These calculated values have been blurred a little, so none is exact.

Estimated ΔΦBn for Ga for Si in the film (site 1, with 6 Ti and 2 Si as neighbours) at a contact of amorphous Ti0.50Si0.50 on Si, sample 11 (approximate r2SCAN (VASP, relaxed)): about -0.02 eV.
According to approximate HSE06 + spin-orbit coupling, the ΔΦBn for P substituting for Si in atomic plane 4 of the interface between amorphous Ni₀.₅₀(Si,Ge)0.50 and Si₀.₅Ge₀.₅ (site 1, 4 Si nearest neighbours, sample 3) equals -0.5 eV.
For the ΔΦBn of P substituting for Si in plane 5 (site 3, 4 Si neighbors) at the a-Ti₀.₅₀Si₀.₅₀/Si interface, wide sample 3, approximate HSE06 (VASP, unrelaxed) yields about -0.5 eV.
Question: For phosphorus incorporated in the film on the silicon site surrounded by 2 titanium and 4 silicon atoms (site 1) in sample 6 of silicon contacted with amorphous Ti₀.₅₀Si₀.₅₀, what is the ΔΦBn in approximate r2SCAN (Ansatz, on VASP's structure)? Answer: -0.30 eV.
Note on substitutional Se on Si site 3 (1 Ge and 3 Si neighbours) in plane 3 of the a-Ti₀.₅₀(Si,Ge)0.50/Si₀.₅Ge₀.₅ contact (wide sample 3): ΔΦBn with approximate r2SCAN (VASP, relaxed) is about -0.23 eV.
The approximate r2SCAN (VASP, relaxed) data give the ΔΦBn for the B-doped a-Ti₀.₅₀(Si,Ge)0.50/Si₀.₅Ge₀.₅ junction (dopant in place of Ge at film site 3, adjacent to 5 Ti and 2 Ge, sample 3) as about -0.08 eV.
Here the ΔΦBn for Se in a void of the film (site 1, with 1 Ti, 3 Ge and 3 Si as neighbours) at a contact of amorphous Ti0.50(Si,Ge)0.50 on Si0.5Ge0.5, sample 19 is given by approximate r2SCAN (VASP, relaxed) as -0.06 eV.
For reference, the approximate HSE06 + spin-orbit coupling ΔΦBn for phosphorus incorporated in the film on the silicon site surrounded by 4 titanium and 4 silicon atoms (site 10) in sample 6 of silicon contacted with amorphous Ti₀.₅₀Si₀.₅₀ is about 0.2 eV.
The approximate r2SCAN (VASP, relaxed, k points: 4, spin orbit: False) result for the ΔΦBn of Sb in a void of the film (site 1, with 4 Ti and 5 Si as neighbours) at a contact of amorphous Ti0.50Si0.50 on Si, sample 23 is 0.0 eV.
At the approximate HSE06 + spin-orbit coupling level, the ΔΦBn for Ga for Si in the film (site 10, with 6 Ti and 2 Si as neighbours) at a contact of amorphous Ti0.50Si0.50 on Si, sample 15 is about -0.1 eV.
The entry for substitutional Sb on the Si site (site 1, 4 Ti and 3 Ge neighbors) in the amorphous Ti₀.₆₂(Si,Ge)0.38 contact film on Si₀.₅Ge₀.₅ (sample 3) records the approximate r2SCAN (VASP, unrelaxed) ΔΦBn as about -0.07 eV.
The short answer is that the approximate r2SCAN (VASP, relaxed) ΔΦBn for B-doped a-Ni₀.₅₀Si₀.₅₀/Si contact sample 1 (dopant on Si site 4, layer 3, coordination: 1 Ni + 4 Si) is 0.20 eV.
The ΔΦBn for silicon contacted by amorphous Ti₀.₅₀Si₀.₅₀ (wide sample 4) with the Si atom at site 2 of plane 1 (first neighbours: 3 Ti, 3 Si) replaced by B, according to approximate HSE06 + spin-orbit coupling, is 0.05 eV.
Evaluating the ΔΦBn for Al substituting for Si in plane 1 (site 1, 4 Si neighbors) at the a-Pt₀.₅₀Si₀.₅₀/Si interface, sample 1 with approximate r2SCAN (VASP, relaxed) gives 0.23 eV.
The short answer is that the approximate HSE06 + spin-orbit coupling ΔΦBn for Si-site B at the junction of amorphous Ti₀.₃₃(Si,Ge)0.67 with Si₀.₅Ge₀.₅ (sample no. 1, layer 3, site no. 2, local environment: 2 Ge, 2 Si) is about 0.71 eV.
The entry for C for Si in plane 4 (site 1, with 2 Ge and 2 Si as neighbours) at a contact of amorphous Ti0.62(Si,Ge)0.38 on Si0.5Ge0.5, sample 3 records the approximate r2SCAN (VASP, relaxed, cutoff ev: 400) ΔΦBn as about -0.1 eV.
